Hf3Rh5/SiGe(110) interface | ML-r2SCAN | interface energy 0.33 J m⁻²
Ca5Ge3/Ge(111) interface | ML-r2SCAN | interface energy 0.26 J m⁻²
WB2/AlN(10-10) interface | ML-r2SCAN | interface energy 2.42 J m⁻²
YRh2/GaN(0001) interface | ML-r2SCAN | interface energy 0.97 J m⁻²
Be/6H-SiC(000-1) interface | ML-r2SCAN | interface energy 2.06 J m⁻²
HfRh/SiGe(110) interface | ML-r2SCAN | interface energy 0.20 J m⁻²
Ru2Si on GaAs(001) | ML-r2SCAN | interface energy 1.13 J m⁻²
Pd/CdSe(10-10) interface | ML-r2SCAN | interface energy 0.49 J m⁻²